Calculated results with some random noise added

Task: estimate the approximate HSE06 result for Si on Hf's site next to interstitial O in monoclinic HfO2 (P21/c).
Answer: association energy for neutral pair from neutral constituents (energy released on pairing) 0.94 eV

Q: What does approximate HSE06 give for a nitrogen interstitial complexed with an oxygen interstitial in 4H-SiC (remark: N_i–O_i can rearrange into a lower defect; N_i can rearrange into a lower defect)?
A: The association energy for (N_i–O_i)[+2] from N_i[+1] + O_i[+1] (energy released on pairing) is 2.85 eV.

Q: What does approximate HSE06 give for phosphorus replacing silicon complexed with sulfur replacing oxygen in α-quartz SiO2?
A: The association energy for EF = Ev + Eg/2 (energy released on pairing) is 0.08 eV.

Task: estimate the approximate HSE06 result for magnesium replacing aluminum complexed with a hydrogen interstitial in theta-Al2O3.
Answer: association energy for (Mg_Al–H_i)[0] from Mg_Al[−1] + H_i[+1] (energy released on pairing) 0.59 eV